Neural-network predictions for known or invented materials:

When Ag3Au12Sn (P4/mmm, tetragonal) is calculated with ML-r2SCAN, the bulk modulus is 135 GPa.
When Sr2Ca4Al3Ag3O12 (Pm) is calculated with ML-r2SCAN, the bulk modulus is 104 GPa.
When Y5Rh2Te (I4/mcm, tetragonal) is calculated with ML-r2SCAN, the bulk modulus is 67 GPa.
We ran ML-r2SCAN on ErHgSn (P63mc) and found that its bulk modulus is 70 GPa.
We ran ML-r2SCAN on Ti8Si3N10 (R3m) and found that its bulk modulus is 207 GPa.
When FeSiO (Amm2, orthorhombic) is calculated with ML-r2SCAN, the bulk modulus is 113 GPa.
When HfRh3Ge2 (P63/mmc, hexagonal) is calculated with ML-r2SCAN, the bulk modulus is 205 GPa.
We ran ML-r2SCAN on Ti4VC4 (C2/m, monoclinic) and found that its bulk modulus is 219 GPa.
We ran ML-r2SCAN on Ti12AlSn4Pt2 (Pmmn, orthorhombic) and found that its bulk modulus is 128 GPa.
When ordered Sr0.25Ca0.75Sn3 (P4/mmm, tetragonal) is calculated with ML-r2SCAN, the bulk modulus is 47 GPa.
When SrTi9O20 (C2/m, monoclinic) is calculated with ML-r2SCAN, the bulk modulus is 168 GPa.
We ran ML-r2SCAN on Cr28Os3Ru7Rh (P-6m2, hexagonal) and found that its bulk modulus is 169 GPa.
When Ca6TaNb2Fe3O18 (R3) is calculated with ML-r2SCAN+U, the bulk modulus is 157 GPa.
We ran ML-r2SCAN on BaBePuN3 (P21/m, monoclinic) and found that its bulk modulus is 105 GPa.
When As2SiP3 (C2/m, monoclinic) is calculated with ML-r2SCAN+D4, the bulk modulus is 27 GPa.
We ran ML-r2SCAN on Nb4Pt5Ge5 (I-4, tetragonal) and found that its bulk modulus is 167 GPa.